None of the values below was calculated or measured; each is a machine-learned estimate of what the named method would yield. Some random noise has been added.

In the case of the 1NN complex of the Sr_In substitutional defect with La substituting for In in InGaZnO4 (P2/m), the defect-pair binding energy (all species neutral, positive for attraction) from ML-predicted HSE06 is 0.2 eV.
Entry for the nearest-neighbour configuration of a vacancy left by a missing Si atom and Ni on the Si sublattice in SiGe (F-43m) (remark: all defects neutral): ML-predicted HSE06 binding energy = -0.05 eV.
For the segregation energy (dopant energy at the best interface site minus that inside the semiconductor) for Zn on a host lattice site at the junction of ZrGa and Si(110) (remark: an idealized interface), the ML-predicted r2SCAN value is about -1.9 eV.
Based on ML-predicted r2SCAN+rVV10, the film-substrate work of separation (including relaxation, with the impurity remaining on the surface where it is more stable) for NiAl(110) deposited over S at an areal density of 5.7 nm^-2 on CrB-type TaB(111) (remark: this method has passed no lab check, and failed one on pairs that react) is estimated at 0.8 J/m2.
The ML-predicted HSE06 pairing energy (isolated neutral defects minus neutral pair, positive if bound) for the N_Te substitutional defect and substitutional Si on the Te site side by side in ZnTe (F-43m) is -0.3 eV.
If ML-predicted r2SCAN is used for NiAl(110) on ThO2(111) (fluorite structure) with Al impurities at 2.1e14 cm⁻² between them (remark: not checked against measurements), the resulting impurity-modified work of separation is 0.6 J/m².
Method: ML-predicted r2SCAN; property: interface segregation energy (lowest-energy interface site minus semiconductor bulk site); structure: the Bi_Si substitutional defect at the boundary between Si(001) and a film of Ca (remark: an idealized interface); value: about -2.5 eV.
In the ML-predicted HSE06 description of F substituting for Ge directly beside the F-on-Ge substitution in SiGe, the neutral-pair binding energy (positive when the pair is more stable than its separate neutral parts) is 2.2 eV.
Estimated work of separation (relaxed separated slabs minus the joined interface, per unit area, with the impurity on its preferred side) for Pt(001)/delafossite-type PdCoO2(01-12) with Al at 5.8 atoms per nm² between film and substrate (remark: this method has passed no lab check, and failed one on pairs that react) (ML-predicted r2SCAN+rVV10): 2.8 J/m².
The table lists the ML-predicted HSE06 pairing energy (isolated neutral defects minus neutral pair, positive if bound) for a pair of adjacent defects in zinc-blende GaAs comprising a single Co atom replacing Ga and the Y-on-Ga substitution as 0.4 eV.
For the energy of segregation (dopant at the optimal interface site minus dopant in the semiconductor) for ZrNi3 on Si(001) with substitutional In at the interface (remark: an idealized interface), the ML-predicted r2SCAN value is -1.20 eV.
Evaluating the dopant segregation energy (best interface site relative to the semiconductor interior, negative if the interface is preferred) for the Ti3Rh5/Si(111) heterointerface hosting substitutional Sb (remark: an idealized interface) with ML-predicted r2SCAN gives -0.83 eV.
Based on ML-predicted r2SCAN+rVV10, the relaxed film-substrate work of separation for a film of Ag(111) on rhenium diboride-type ReB2(11-20) with 8.0 atoms/nm² of Si at the interface (remark: this method has passed no lab check, and failed one on pairs that react) is estimated at about 1.8 J/m2.
For reference, the ML-predicted r2SCAN relaxed separation energy per unit area for an overlayer of Au(111) on Ni2Si(210) (Co2Si structure) with a sheet density of 4.0e14 S atoms per cm² at the buried interface (remark: not checked against measurements) is 0.9 J/m².
The ML-predicted r2SCAN+rVV10 result for the relaxed work of separation of molybdenum disilicide-type MoSi2(101) covered first with 3.7 Si atoms per square nanometre and then with Al(111) (remark: this method has passed no lab check, and failed one on pairs that react) is 2.1 J/m2.
Note on the H_i defect attached to the vacancy-centred Ga2V cluster in silicon: interstitial detachment energy (cost of moving the added interstitial far from the cluster, all species neutral) with ML-predicted HSE06 is about 2.4 eV.
Density functional theory with ML-predicted r2SCAN puts the segregation energy per dopant atom for interstitial Pd at an interface site in the amorphous ErLaO3/Si(001) stack (remark: an idealized interface; a learned potential made the glass) at 0.0 eV.
For Ir(111) in contact with rock salt-type KCl(001) across an interface containing O at an areal density of 11.3 nm^-2 (remark: not checked against measurements), ML-predicted r2SCAN gives the impurity-modified work of separation as about 0.1 J/m².
